Estimates, from a fitted model

# ML-estimated characteristic Debye temperature [kelvin]; ML-estimated coefficient of thermal conductivity [W/(cm K)]; ML-estimated Young's modulus [GPa]
AlSn₂Ta₅, 280 0.102 210
CoBe₃K₁₂SbAs₆, 200 0.0111 25.9
Al₃Y₂V₃Zr₆, 309 0.057 114
Sn₄CuSe₅Ru₂S₃, 236 0.0145 72
Mg2Zr2Si5Fe4, 503 0.0414 218
Pd₂Tl, 195 0.289 93
Ca₀.₀₈₉Sr₀.₈₀₁Rh₄P₁₂, 494 0.065 208
CoTiC, 572 0.131 295
Cr₁₂Sm₂Sb₇, 308 0.0296 120
NiRhVSi, 320 0.051 171
Ta₃Ga₀.₂₅Sn₀.₇₅, 229 0.084 163
Hf₂Co₂O₇, 478 0.052 282
La₅B₁.₇Sb₁.₃, 208 0.0438 78
SnBa₂P₂, 233 0.0113 60
CeNi2Mo2C, 329 0.073 185
CeBNi₃, 322 0.089 157
Pt₂La₃B₂O₃, 291 0.097 140
WO1.83F1.17, 310 0.221 167
CeAl2Rh2, 255 0.194 110
Pr₀.₀₄Nd₀.₉₆CuGa, 255 0.090 84
Eu₀.₉₅Ca₀.₀₅Cu₂, 214 0.277 59
BiAu, 123 0.290 46.9
BaNi₁.₉₂Cu₀.₀₈Se₂O, 225 0.0142 66
Pd₂VP₂, 303 0.073 149